Estimates for ideal, clean interfaces

| Crystal | Theory | Remark | Work of separation [J/m²] |
|---|---|---|---|
| Ca (111) deposited on Ti-terminated TiB2 (0001) | estimated r2SCAN+rVV10 | this method has passed no lab check, and failed one on pairs that react | 2.2 |
| cubic AlAs (100)/cubic CsPbBr3 (100) interface | estimated r2SCAN+rVV10 | - | 1 |
| P63/mcm Nb5N6(10-10) on P-6m2 MoP(10-10) | estimated r2SCAN+rVV10 | - | 3.1 |
| orthorhombic PtGe (001)/rhombohedral KSmS2 (10-14) interface | estimated r2SCAN+rVV10 | this method failed a lab check: work of separation | 0.7 |
| cubic Cu3TaSe4 (100)/cubic Cu3NbS4 (100) interface | estimated r2SCAN+rVV10 | - | 1.2 |
| tetragonal Nb3B2 (110)/trigonal MgBr2 (0001) interface | estimated r2SCAN+rVV10 | this method failed a lab check: work of separation | 0.5 |
| hexagonal CdS (10-10)/rhombohedral RbSmO2 (10-14) interface | estimated r2SCAN+rVV10 | - | 0.6 |
| cubic Ti3AlN (100)/orthorhombic PbO (100) interface | estimated r2SCAN+rVV10 | this method failed a lab check: work of separation | 0.7 |
| cubic TbAs (100)/cubic NaI (100) interface | estimated r2SCAN+rVV10 | this method failed a lab check: work of separation | 0.3 |
| tetragonal V5Si3 (101)/orthorhombic V2C (010) interface | estimated r2SCAN+rVV10 | - | 5.4 |
| tetragonal Hf2Si (101)/tetragonal Zr2Ni (101) interface | estimated r2SCAN+rVV10 | - | 4.1 |
| Pm-3m LaPd3(110) on P42/mnm IrO2(110) | estimated r2SCAN+rVV10 | - | 2.9 |
| Cmcm HfTe5(010) on P63/mmc Zn(0001) | estimated r2SCAN+rVV10 | - | 0.3 |
| cubic ScPt (110)/tetragonal TlInTe2 (110) interface | estimated r2SCAN+rVV10 | this method failed a lab check: work of separation | 1.5 |
| Co (0001) deposited on AlPO4 (10−12) | estimated r2SCAN+rVV10 | this method failed a lab check: a work of adhesion's change between two substrates | 1.1 |
| monoclinic Pd7Se2 (100)/cubic SrMnO3 (111) interface | estimated r2SCAN+rVV10 | this method failed a lab check: work of separation | 1.8 |
| cubic KBr (110)/cubic AlAs (110) interface | estimated r2SCAN+rVV10 | - | 0.3 |
| Pm-3m TbMg(100) on R-3m Sr3P2O8(0001) | estimated r2SCAN+rVV10 | this method failed a lab check: work of separation | 1.2 |
| tetragonal MnIr (112)/orthorhombic NiGe (101) interface | estimated r2SCAN+rVV10 | - | 3.6 |
| rhombohedral NiTiO3 (0001)/cubic Na2Te (111) interface | estimated r2SCAN+rVV10 | - | 1.5 |
| Fm-3m Ag(100) on I4/mmm Gd2BiO2(101) | estimated r2SCAN+rVV10 | - | 1.1 |
| Ni (001) deposited on MoSi2 (001) | estimated r2SCAN+rVV10 | this method has passed no lab check, and failed one on pairs that react | 4.9 |
| tetragonal Hf2Si (101)/hexagonal MoP (0001) interface | estimated r2SCAN+rVV10 | - | 4.3 |
| cubic LuIr2 (100)/cubic NdPt2 (110) interface | estimated r2SCAN+rVV10 | - | 3.8 |